Estimated by a model fitted to DFT

Formula; Case; Functional; Binding energy with the Fermi level at the conduction band's bottom [eV]
theta-Al2O3; As_Al substitutional defect directly beside a single Si atom replacing Al; ML-predicted HSE06; 0.55